Rough figures, taken from calculations and perturbed at random

formula  symmetry  system  theory  remark  result
C  Fd-3m  Mg_C substitutional defect and C at an interstitial site side by side  approximate HSE06  Mg_C–C_i(+1) has rearranged away from the named sites  transition level above valence band (+1/-1) 2.46 eV
monoclinic HfO2  P21/c  one Sc atom in place of a host Hf atom adjacent to Ca substituting for Hf  approximate HSE06  the host may rearrange around Ca_Hf–Sc_Hf(-1)  transition level above valence band (-1/-3) 1.61 eV
4H-silicon carbide  -  substitutional aluminum on the silicon site next to substitutional vanadium on the silicon site  approximate HSE06  -  transition level ε(0/-) measured from the VBM 1.57 eV
alpha-Al2O3  -  single H interstitial and one N atom in place of a host O atom on neighbouring sites  approximate HSE06  -  thermodynamic +1/0 level above the valence band 0.37 eV